- β-W, dilute-limit Ga incorporation: ML-DFT-r2SCAN solution energy referenced to the solute's elemental chemical potential 0.50 eV
- Bi (R-3m), dilute Be solute: ML-r²SCAN+rVV10 solution energy referenced to the solute's elemental chemical potential 1.69 eV
- Ag (Fm-3m), dilute Ni solute: ML-DFT-r2SCAN solution energy referenced to the solute's elemental chemical potential 0.94 eV
- cubic Ir (Fm$\bar{3}$m), dilute-limit Au incorporation: ML-DFT-r2SCAN solution energy referenced to the solute's elemental chemical potential 1.44 eV
- cubic Mg (I$\bar{4}$3m), dilute-limit V incorporation: ML-DFT-r2SCAN solution energy referenced to the solute's elemental chemical potential 0.92 eV
- cubic Sn (Fm$\bar{3}$m), dilute-limit Pt incorporation: ML-DFT-r2SCAN solution energy referenced to the solute's elemental chemical potential -0.47 eV